Machine-learning estimates, not calculations

Crystal	Symmetry	System	Functional	Remark	Result
monoclinic HfO2	-	La on Hf's site next to interstitial F	ML-HSE06	-	binding energy (positive if they attract) (La_Hf(-1) + F_i(-1) → La_Hf–F_i(-2)) 0.43 eV
3C-SiC	-	nearest-neighbor pair of zinc at a silicon site and a Ga_Si substitution	ML-estimated HSE06	-	binding energy (positive if they attract) (Fermi level at the conduction band's bottom) -1.07 eV
silicon	-	nearest-neighbor pair of tin on the silicon site and palladium substituting for silicon	ML-estimated HSE06	-	binding energy (positive if they attract) (Fermi level at mid-gap) 0.24 eV
zinc-blende GaAs	F-43m	N on As's site next to interstitial Cr	surrogate HSE06	-	energy lowering upon pairing, N_As(0) + Cr_i(+2) → N_As–Cr_i(+2) 0.13 eV
zinc-blende InP	-	gallium at a phosphorus site beside carbon at a phosphorus site	estimated HSE06	-	equilibrium binding energy at the valence band's top 1.45 eV
Hf0.5Zr0.5O2 in hafnia's polar orthorhombic form, with Hf and Zr in alternate (001) planes	-	one Hf atom in an interstitial position and the Ca-on-Hf substitution on neighbouring sites	estimated HSE06	shallow levels aren't counted	CBM-referenced depth of ε(-1/-2) 0.69 eV
wurtzite AlN	-	Sc_Al-Ta_Al complex	ML-HSE06	-	binding energy (positive if they attract) (between neutral defects) 0.42 eV
θ-Al2O3	-	single P atom replacing Al and Y substituting for Al on neighbouring sites	ML-HSE06	shallow levels aren't counted	transition level below conduction band (0/-2) 0.87 eV